Surrogate-model predictions

rhombohedral YI3(0001) with a cubic TiW(111) [bcc (111)] overlayer / ML-predicted r2SCAN+rVV10 (remark: this method failed a lab check: work of separation) / work of separation (WoS) 0.68 J/m²
fluorite CaF2(110) with an orthorhombic AgCuS(010) overlayer / ML-predicted r2SCAN+rVV10 / work of separation (WoS) 0.27 J/m²
rhombohedral Al2O3(01-12) with a CsCl-type SmRh(100) overlayer / ML-predicted r2SCAN+rVV10 (remark: this method failed a lab check: work of separation) / work of separation (WoS) 2.25 J/m²
cubic TlBr(110) with a tetragonal Ta2B(001) overlayer / ML-predicted r2SCAN+rVV10 (remark: this method failed a lab check: work of separation) / work of separation (WoS) 1.29 J/m²
monoclinic Li3TaO4(001) with a spinel ZnCr2O4(100) overlayer / ML-predicted r2SCAN+rVV10 / work of separation (WoS) 1.68 J/m²
wolframite InNbO4(110) with a C15 YPt2(110) overlayer / ML-predicted r2SCAN+rVV10 (remark: this method failed a lab check: work of separation) / work of separation (WoS) 2.84 J/m²
monoclinic MgWO4(110) with a WC-type ZrTe(10-11) overlayer / ML-predicted r2SCAN+rVV10 (remark: this method failed a lab check: work of separation) / work of separation (WoS) 1.59 J/m²
hexagonal AuSn(10-11) with a NaTl-type LiGa(100) overlayer / ML-predicted r2SCAN+rVV10 / work of separation (WoS) 1.77 J/m²
rhombohedral Sb2Te2Se(0001) with a CsCl-type HoHg(100) overlayer / ML-predicted r2SCAN+rVV10 (remark: this method failed a lab check: work of separation) / work of separation (WoS) 2.26 J/m²
P4/nmm ZrSiS(001) on R32 Ni3S2(10-11) / ML-predicted r2SCAN+rVV10 / work of separation (WoS) 0.72 J/m²
fcc Ag(100) with a CsCl-type HoHg(111) overlayer / ML-predicted r2SCAN+rVV10 / work of separation (WoS) 2.08 J/m²
rhombohedral NaErS2(10-14) with a monoclinic Ni3Sn4(100) overlayer / ML-predicted r2SCAN+rVV10 (remark: this method failed a lab check: work of separation) / work of separation (WoS) 1.25 J/m²